| formula | theory | remark | W_sep [J/m^2] |
|---|---|---|---|
| Pt(001) bonded to lithium metasilicate-type Li2SiO3(100) | ML-r2SCAN+rVV10 | this method failed a lab check | 0.71 |